Neural-network predictions for real and hypothetical materials (not simulated directly)

With ML-r2SCAN, we obtain for the (100) surface of Nd2MoO6 in C2/c (from the bulk band edges) (remark: 4f levels left out) an E_vac − E_VBM of 5.7 eV.

Calculations on a (001)-oriented surface of rubidium tetrathiotungstate (Rb₂WS₄) in Pnma (from the bulk band edges) with ML-HSE06 yield an E_vac − E_VBM of 5.5 eV.

Calculations on a (101̄)-oriented surface of yttrium pyrogermanate (Y₂Ge₂O₇) in P2₁ (from the bulk band edges) with ML-HSE06 yield an E_vac − E_VBM of 8.3 eV.

Calculations on a Hf₆CsO₂N₇(201̄) slab in C2/m (from the bulk band edges) with ML-HSE06 yield an E_vac − E_VBM of 4.0 eV.

Calculations on the (100) surface of ScBr2 in C2/m (from the bulk band edges) with ML-HSE06 yield an E_vac − E_VBM of 4.8 eV.

With ML-r2SCAN, we obtain for a ZrPbTl₂Se₄(110) slab in I4̄2m (from the bulk band edges) an E_vac − E_VBM of 4.8 eV.

With ML-r2SCAN, we obtain for a Sr₂NO₆H₃(202̄1) slab in P6̄2m (from the bulk band edges) an E_vac − E_VBM of 6.0 eV.

With ML-r2SCAN+U, we obtain for a SrTiF₆(101̄4) slab in R3̄ (from the bulk band edges) an E_vac − E_VBM of 10.1 eV.

Calculations on a Cr₈CaSr₇O₃₂(010) slab in P1 (from the bulk band edges) with ML-HSE06 yield an E_vac − E_VBM of 8.4 eV.

Calculations on the (012) surface of Ba4MnAl2S6F4 in Cmce (from the bulk band edges) with ML-r2SCAN yield an E_vac − E_VBM of 4.8 eV.

Calculations on a Hf₃La₂O₉(011̄1) slab in P3̄c1 (from the bulk band edges) with ML-r2SCAN yield an E_vac − E_VBM of 6.4 eV.

Calculations on a CuMg₅O₆(111) slab in C2/m (from the bulk band edges) with ML-HSE06 yield an E_vac − E_VBM of 5.5 eV.